At the ML-DFT-r2SCAN level, In3ClF2 (space group P213) shows a predicted energy gap of 1.89 eV.
At the ML-DFT-r2SCAN level, a (112)-oriented surface of Mo2Ti3 (space group I4/mmm) shows a work function φ of 3.95 eV.